Approximate values from a learned model for materials that may not exist (not first-principles results):

Crystal & Symmetry & System & Functional & Remark & Result \\
\hline
1L SnS/Ru(10$\bar{1}$1) & - & - & ML-r²SCAN+rVV10 with HSE06 band edges & this method failed a lab check & φ$_{Bn}$ 0.66 eV \\
F-43m GaP(111)B on Pmc21 AlInN2(010) [wurtzite (10-10)], fit 3 & - & - & ML-r²SCAN+rVV10 with HSE06 band edges & - & band offset VBM(GaP) − VBM(AlInN$_{2}$) 1.07 eV \\
intermetallic YMgCuBi(0001) surface & P6$_{3}$/mmc & - & ML-RPBE & - & E$_{ad}$ of Cl using RPBE -2.23 eV \\
molybdenum scandium oxide MoScO$_{4}$ & Cmmm & fluorine-for-oxygen substitution (F$_{\mathrm{O}}$) & ML-HSE06 hybrid DFT & further charges may be stable & donor level (0/1+) above E$_{v}$ 1.55 eV \\
Mg$_{2}$GeS$_{4}$(100) surface & I$\bar{4}$2m & - & ML-r2SCAN meta-GGA & - & surface energy per unit area 0.48 J/m^2 \\
Al$_{2}$GaSi$_{2}$Pt & I$\bar{4}$3m & - & ML-DFT (PBEsol) & - & resistivity ρ at 300 K 25.9 micro-ohm cm \\
Yb on 6H-SiC(000-1) & - & - & ML-r²SCAN with HSE06 band edges & this method failed a lab check & φ$_{Bn}$ 2.00 eV \\
melt-quenched amorphous Sn$_{10}$As$_{25}$Te$_{56}$Se$_{9}$ & - & - & ML-r²SCAN+rVV10 & a learned potential made the glass & ΔE$_{form}$ 0.04 eV/atom \\
C$_{6}$H$_{5}$O$_{4}$N$_{3}$ & P2$_{1}$/c & - & ML-r2SCAN meta-GGA & - & directionally averaged lattice thermal conductivity κ$_{l}$ at 300 K for a monoisotopic composition (Peierls–Boltzmann equation, r2SCAN) 1.76 W/m-K \\
Sr2CaTeO6 & P21/c & (010) surface, from the bulk band edges & ML-HSE06 hybrid DFT & - & ionization potential 7.50 eV \\
1L SnS$_{2}$/PtTe$_{2}$ & - & - & ML-r²SCAN+rVV10 & - & unrelaxed work of separation W$_{sep}$ 0.26 J/m^2 \\
crystalline Zr$_{3}$Mo on a-HfO$_{2}$, with 7 interfacial O atoms per nm² & - & - & ML-r2SCAN meta-GGA & a learned potential made the glass; this method failed a lab check & effective metal work function 3.46 eV \\
YSi/AlAs(110) interface & - & - & ML-r2SCAN meta-GGA & - & specific interfacial energy -0.23 J/m^2 \\
R3c LiTaO3(11-20) on F-43m InP(111)B & - & - & ML-r²SCAN+rVV10 with HSE06 band edges & - & band offset VBM(LiTaO$_{3}$) − VBM(InP) -3.41 eV \\
melt-quenched amorphous 36.1Al$_{2}$O$_{3}$·39.5HfO$_{2}$·24.5ZrO$_{2}$ & - & - & ML-r2SCAN meta-GGA & a learned potential made the glass & DC dielectric constant 14.5 \\
gallium aluminum iridium oxide Ga$_{2}$Al$_{5}$IrO$_{12}$ & R3 & - & ML-HSE06 hybrid DFT & - & predicted energy band gap 4.60 eV \\